Surrogate-model predictions

Within ML-predicted r2SCAN+rVV10, Fe (110) bonded to polar orthorhombic hafnia-structured ZrO2 (100) (remark: this method failed a lab check: a work of adhesion's change between two substrates) is found to have a work of separation of 1.9 J/m².
Within ML-predicted r2SCAN+rVV10, Sb (0001) bonded to LaInO3 (001) (remark: this method failed a lab check: a work of adhesion's change between two substrates) is found to have a work of separation of 0.5 J/m².